{"formula": "CaPd8", "sg": "I4/mmm", "xc": "ML-DFT (r2SCAN)", "Debye temperature [K]": 277}
{"formula": "Mg2Y3MoS8", "sg": "R-3m", "xc": "ML-DFT (r2SCAN)", "Debye temperature [K]": 333}
{"formula": "tetragonal PtAuSn4", "sg": "#123", "xc": "ML-DFT (r2SCAN)", "Debye temperature [K]": 134}
{"formula": "orthorhombic Ca2SnGeO6", "sg": "#46", "xc": "ML-DFT (r2SCAN)", "Debye temperature [K]": 573}